Surrogate-model predictions

wurtzite AlN [P63mc], one W atom in place of a host Al atom and Be occupying one Al site side by side | estimated HSE06 | defect-pair binding energy for Be_Al(-1) + W_Al(-1) → Be_Al–W_Al(-2) -0.35 eV